None of the values below was calculated or measured; each is a machine-learned estimate of what the named method would yield. Some random noise has been added.

The surrogate r2SCAN result for the best-site segregation energy of an interstitial W atom located at the SiGe(110)/NbSn2 boundary (remark: an idealized interface) is -2.43 eV.
We consider a pair of adjacent defects in tetragonal SrTiO3 comprising the Fe-on-Ti substitution and the Li_i defect, for which the surrogate HSE06 complex binding energy (sum of the two neutral formation energies minus that of the neutral pair) is 3.5 eV.
This section concerns Pt at an interstitial site and the Cu interstitial side by side in Si (Fd-3m) (remark: all defects neutral), whose pair binding energy in surrogate HSE06 is about 0.9 eV.
For the incremental interstitial binding energy of the defect in Ge (Fd-3m) made by adding the Ag_i defect to a vacancy decorated with one Se on adjacent substitutional sites (remark: all defects neutral), surrogate HSE06 yields 3.6 eV.
For Nb(110) bonded to polar orthorhombic hafnia-type ZrO2(100) with a sheet density of 1.0e15 H atoms per cm² in between (remark: this method failed a lab check: a work of adhesion's change between two substrates), the work of separation at the surrogate r2SCAN+rVV10 level of theory is about 1.61 J/m².
With the surrogate r2SCAN functional, the interface segregation energy (lowest-energy interface site minus semiconductor bulk site) for the ScZn12/Si(111) interface with the Pd_i defect (remark: an idealized interface) works out to about -1.77 eV.
The surrogate HSE06 functional places the pair binding strength (energy by which the neutral pair lies below its separate neutral constituents) for the nearest-neighbour pair of O occupying one S site and the Li adatom in monolayer WS2 at 1.0 eV.
Surrogate r2SCAN segregation energy (final minus initial energy as the dopant leaves the semiconductor interior for the best interface site) for one Ti atom in an interstitial position at the interface of Si(001) with an overlayer of NbCr2 (remark: an idealized interface): -2.3 eV.
Using surrogate r2SCAN+rVV10, we find that the relaxed separation work for a film of Ni(001) on lithium niobate-type LiTaO3(11-20) with 9.8e14 atoms/cm² of O at the interface (remark: this method failed a lab check: a work of adhesion's change between two substrates) is 1.20 J/m².
The surrogate r2SCAN number for the solute segregation energy (energy with the dopant at its preferred interface site less that with it in the semiconductor) of the LuSi/SiGe(001) interface with Te on a host lattice site (remark: an idealized interface) is -1.0 eV.
We consider the Zn(0001)-on-Al-ended 211 MAX-type Ti2AlC(0001) interface carrying 7.1 Cl atoms per square nanometre (remark: this method has passed no lab check, and failed one on pairs that react), for which the surrogate r2SCAN+rVV10 interfacial work of separation (both surfaces relaxed, impurity retained by the one that binds it more strongly) is about 0.45 J/m².
Here the neutral-state binding energy for an interstitial Cl atom and an interstitial Ni atom side by side in silicon is given by surrogate HSE06 as about 0.4 eV.
The entry for the nearest-neighbour pair of Mn substituting for La and a single O interstitial in hexagonal La2O3 records the surrogate HSE06 complex binding energy (sum of the two neutral formation energies minus that of the neutral pair) as 1.2 eV.
With exchange and correlation described by surrogate r2SCAN, the bulk-to-interface transfer energy (dopant energy at the best interface site minus that in the semiconductor) for an interface between amorphous Sc0.9Si0.1O1.55 and Ge(001) containing the F_i defect (remark: an idealized interface; a learned potential made the glass) is -1.00 eV.
